# Approximate values from a learned model for real and hypothetical materials (not simulated directly)

- monoclinic CdAl4Sb4Te [Cm], temperature: 300: ML-r2SCAN mean lattice thermal conductivity with one isotope of each element at 300 K by the Boltzmann equation in r2SCAN 9.6 W/(m K)
- orthorhombic calcium lanthanum indium oxide Ca2LaInO5 [Cmc21], at a temperature of 300 K: ML-r2SCAN isotopically pure lattice thermal conductivity 2.51 W/(m K)
- tetragonal In8MoAs7S32 [I-4]: ML-r2SCAN mean lattice thermal conductivity with one isotope of each element at 300 K by the Boltzmann equation in r2SCAN 1.05 W/(m K)
- monoclinic LaSiO3 [C2/m]: ML-r2SCAN mean lattice thermal conductivity with one isotope of each element at 300 K by the Boltzmann equation in r2SCAN 5.4 W/(m K)
- CaY2Se2S2 [P2/m]: ML-r2SCAN+rVV10 mean lattice thermal conductivity with one isotope of each element at 300 K by the Boltzmann equation in r2SCAN 6.4 W/(m K)
- rhombohedral CdGa4Sb4S [R3m]: ML-r2SCAN mean lattice thermal conductivity with one isotope of each element at 300 K by the Boltzmann equation in r2SCAN 13.0 W/(m K)
- InGa2As3 [Cc], temperature: 300: ML-r2SCAN+rVV10 mean lattice thermal conductivity with one isotope of each element at 300 K by the Boltzmann equation in r2SCAN 17.9 W/(m K)
- rhombohedral lithium niobium oxide LiNbO3 [R-3]: ML-r2SCAN+rVV10 mean lattice thermal conductivity with one isotope of each element at 300 K by the Boltzmann equation in r2SCAN 3.3 W/(m K)
- triclinic TlHIF7 [P-1]: ML-r2SCAN mean lattice thermal conductivity with one isotope of each element at 300 K by the Boltzmann equation in r2SCAN 0.55 W/(m K)
- InAlSnTe [Cc]: ML-r2SCAN+rVV10 mean lattice thermal conductivity with one isotope of each element at 300 K by the Boltzmann equation in r2SCAN 5.5 W/(m K)
- CaCl2 [P-3m1]: ML-r2SCAN+rVV10 mean lattice thermal conductivity with one isotope of each element at 300 K by the Boltzmann equation in r2SCAN 4.6 W/(m K)
- monoclinic Hf3O2(TeO4)2 [P21/c], at a temperature of 300 K: ML-r2SCAN+U isotopically pure lattice thermal conductivity 2.73 W/(m K)
- orthorhombic ScSrAsO4 [P212121], at a temperature of 300 K: ML-r2SCAN isotopically pure lattice thermal conductivity 1.79 W/(m K)
- orthorhombic copper platinum rhodium sulfide CuPtRhS4 [Imma], at a temperature of 300 K: ML-r2SCAN isotopically pure lattice thermal conductivity 18.2 W/(m K)
- Rh9Ti8AuGa2Ge7 [I-4m2], temperature: 300: ML-r2SCAN mean lattice thermal conductivity with one isotope of each element at 300 K by the Boltzmann equation in r2SCAN 9.5 W/(m K)
- Cu2NiTiO5 [C2/m], at 300 K: ML-r2SCAN+U isotopically pure lattice thermal conductivity 6.3 W/(m K)
- A-type Nd2O3, at a temperature of 300 K: ML-r2SCAN+U isotopically pure lattice thermal conductivity 5.6 W/(m K)
- monoclinic Sr2Ge2S5 [P21/c]: ML-r2SCAN mean lattice thermal conductivity with one isotope of each element at 300 K by the Boltzmann equation in r2SCAN 1.47 W/(m K)
- Ag2MgSiS4 [I-4], temperature: 300: ML-r2SCAN mean lattice thermal conductivity with one isotope of each element at 300 K by the Boltzmann equation in r2SCAN 0.68 W/(m K)
- CoPO4 [Pnma], at 300 K: ML-r2SCAN+U isotopically pure lattice thermal conductivity 6.8 W/(m K)
- monoclinic SrSc2(SeO3)4 [P2/m], at a temperature of 300 K: ML-r2SCAN+U isotopically pure lattice thermal conductivity 1.51 W/(m K)
- orthorhombic Zn3TeSe2 [Imm2], temperature: 300: ML-r2SCAN mean lattice thermal conductivity with one isotope of each element at 300 K by the Boltzmann equation in r2SCAN 13.3 W/(m K)
- rhombohedral RaTi(GaO3)2 [R-3], at a temperature of 300 K: ML-r2SCAN+U isotopically pure lattice thermal conductivity 3.8 W/(m K)
- monoclinic FeSbO3 [Cm], at a temperature of 300 K: ML-r2SCAN+U isotopically pure lattice thermal conductivity 4.0 W/(m K)
- monoclinic potassium sodium gold phosphide KNaAuP [P21/m], at a temperature of 300 K: ML-r2SCAN+rVV10 isotopically pure lattice thermal conductivity 1.41 W/(m K)
- orthorhombic GeTe2 [Fdd2], temperature: 300: ML-r2SCAN mean lattice thermal conductivity with one isotope of each element at 300 K by the Boltzmann equation in r2SCAN 0.312 W/(m K)
- hexagonal GdCl3, at a temperature of 300 K: ML-r2SCAN isotopically pure lattice thermal conductivity 2.20 W/(m K)
- tetragonal manganese scandium oxide MnSc2O4 [I41/a], at a temperature of 300 K: ML-r2SCAN+U isotopically pure lattice thermal conductivity 14.1 W/(m K)
- hexagonal Ba2AgAsTe [P63/mmc], temperature: 300: ML-r2SCAN mean lattice thermal conductivity with one isotope of each element at 300 K by the Boltzmann equation in r2SCAN 1.93 W/(m K)
- orthorhombic potassium copper hafnium sulfide KCuHfS3 [Pnma]: ML-r2SCAN mean lattice thermal conductivity with one isotope of each element at 300 K by the Boltzmann equation in r2SCAN 2.08 W/(m K)
- GaAsP [Cc], temperature: 300: ML-r2SCAN mean lattice thermal conductivity with one isotope of each element at 300 K by the Boltzmann equation in r2SCAN 26.8 W/(m K)
- Ca3SiN3 [R-3], at 300 K: ML-r2SCAN isotopically pure lattice thermal conductivity 8.4 W/(m K)